Estimates, from a fitted model

Columns: ML-estimated low-frequency dielectric constant; ML-estimated formation enthalpy [eV/at.]; ML-estimated Vickers hardness H_V [GPa]
lutetium molybdenum oxide (Lu₂MoO₆) | 16.2 -3.10 7.5
lead zirconium titanium oxide (PbZr₀.₈Ti₀.₂O₃) [P4mm] | 130 -2.66 5.1
nickel iron oxide (Ni₀.₇₅Fe₀.₂₅O) | 13.2 -1.32 5.7
K₂GeWO₆ | 15.3 -2.22 5.6
lanthanum vanadium tin oxide (LaVSn₃O₇) | 22.7 -2.30 4.71
K0.1FeAg0.9O2 | 15.1 -1.20 4.52
calcium palladium vanadium oxide (CaPdV₂O₇) [Imma] | 10.4 -2.32 6.4
GeO | 14.2 -1.41 3.52
DyFeSe3 [Pnma] | 20.9 -1.23 2.53
Fe₂SeO₆ [P4₂/mnm] | 16.8 -1.28 7.6
Hg₆Lu₃S₄I₉Cl₄ | 12.6 -1.01 0.78
YBa₀.₄Ca₁.₆Cu₃O₆.₁ [P4/mmm] | 15.3 -2.21 5.8
titanium lead oxide (Ti₃PbO₈) | 46.6 -2.70 7.7
sodium niobium chloride (Na₄NbCl₉) | 6.4 -1.82 0.83
SrPtP₂O₈ | 7.7 -2.27 7.7
Sr2GdTaO6 | 28.4 -3.45 7.0
RbF₀.₉Br₀.₁ | 5.9 -2.79 0.296
Ba₂YbCe₀.₀₁₈Nb₀.₉₄P₀.₀₆O₆.₀₄ [Fm3̄m] | 34.3 -3.45 8.4
BaSTeO₆ [P3̄1c] | 11.9 -1.96 2.40
SeO | 8.1 -0.55 1.63
Hg₂In₃La₃Ca₃Se₁₄ | 18.0 -1.45 2.29
magnesium niobium tantalum oxide (MgNb₁.₈Ta₀.₂O₆) | 22.6 -3.00 8.0
CaSr₃P₂O₉ [P3̄m1] | 11.3 -3.29 5.4
cesium zinc cadmium chloride (Cs₄ZnCdCl₈) | 6.7 -1.99 0.69
YSbTeSe₂ | 52 -1.06 1.31
Pb0.88Si0.12Se | 191 -0.47 0.63
CsSiNO | 8.9 -1.91 6.0
NbRbS₂O₇ | 12.7 -1.98 2.94
TiY₂SrGe₅O₁₆ | 11.2 -2.64 8.0
HfBa₈Si₇O₂₄ | 10.6 -3.42 6.0
FeBr₀.₃F₂.₇ | 8.2 -2.35 3.17
ZnSr₂C₂O₇ | 9.4 -2.40 3.81